Estimated by a model fitted to DFT

| compound | functional | ideal work of separation (W<sub>sep</sub>) [J m⁻²] |
|---|---|---|
| Cmcm BaPd(111) on P63/mmc Pm(0001) | estimated r²SCAN+rVV10 | 1.72 |
| Cmce Ga(001) on I4/mmm TiAl3(001) | estimated r²SCAN+rVV10 | 2.9 |